# Machine-learning estimates for materials that may not exist (not first-principles results)

Cu18Bi12Te (I4/m) by ML-r²SCAN => reflectance (dip in reflectance) 56 %
Ba2SrCaAg4P4 (I-4m2, #119) by ML-r2SCAN+rVV10 => Debye temperature 271 K
YBS3O12 (C2/c), Si on B's site, in the growth that favours it most by ML-r2SCAN with HSE06 band edges (remark: further charges may be stable) => formation energy with Fermi level at valence band top (charge -1) 7.4 eV
SrMgZn2(NH2)3F5 (P1, #1), absolute temperature 300 K by ML-r²SCAN => frequency below which heat is carried (50%) 44 cm-1
Zn7Be7Se10S4 (Cc, #9) by ML-r2SCAN+rVV10 => vibrational free energy (1000 K) -308 meV/atom
CaRuO3 (Cmcm, #63) by ML-r²SCAN => highest longitudinal phonon frequency at gamma 722 cm-1
K2LiGaAs2 (Ibam, #72) by ML-r2SCAN and r2SCAN+rVV10 => highest polar longitudinal frequency 326 cm-1
Sm4Pd4Si3 (P42/mnm, #136) by ML-r²SCAN => highest plasma frequency 2.5 eV